Approximate values: calculated results with some random noise added.

Based on approximate HSE06 with spin–orbit coupling, the segregation energy with respect to a bulk site for the Sb-doped a-Ti₀.₅₀Si₀.₅₀/Si contact (wide sample 9, dopant on Si site 2 in plane 1, coordination: 1 Ti + 4 Si) is estimated at -1.1 eV.
Density functional theory with approximate r2SCAN puts the metastable E(5+/4+) - E_VBM for an aluminum-for-hafnium substitution next to a carbon-for-oxygen substitution in ordered Hf₀.₅Zr₀.₅O₂ (Pc, #7, an ordered alloy) (remark: the host may rearrange around Al_Hf–C_O(+5); Al_Hf–C_O(+5) may not be converged) at 3.04 eV.
We consider an amorphous Ti₀.₅₀Si₀.₅₀ contact on Si (wide sample 10) with C in place of the Si atom at site 10 in the film (adjacent to 4 Ti and 3 Si), for which the approximate r2SCAN (VASP, relaxed) segregation energy with respect to a bulk site is 1.36 eV.
Note that the approximate r2SCAN+rVV10 work of separation for Ir(001) on Ta-ended Ta2B(001) (CuAl2 structure) (remark: this method failed its lab check) is about 6.84 J m-2.
For a magnesium-for-hafnium substitution next to a scandium-for-hafnium substitution in m-HfO₂, approximate PBE0 gives the E(-/3-) - E_VBM as 1.62 eV.
As for the GaAs/In₀.₁₂₅Ga₀.₈₇₅As₀.₅₆₂₅P₀.₄₃₇₅ interface on a (001) GaAs substrate, the conduction band offset ΔE_c (positive if lower in the first layer) with approximate HSE06 with spin–orbit coupling comes out at 0.18 eV.
The approximate HSE06 result for the E_b for neutral defects (> 0 is attractive) of an indium-for-gallium substitution next to a native gallium interstitial in monoclinic Ga₂O₃ is about 0.1 eV.
For the E_b for neutral defects (> 0 is attractive) for a sodium-for-zinc substitution next to a sulfur-for-oxygen substitution in zincite (ZnO) (remark: a level of Na_Zn may be missing), the approximate HSE06 value is 0.4 eV.
Property: conduction band offset ΔE_c (positive if lower in the first layer); system: In0.625Al0.375Sb/In0.6875Ga0.3125Sb on In0.625Al0.375Sb(001); approximate HSE06 with spin–orbit coupling value: -0.47 eV.
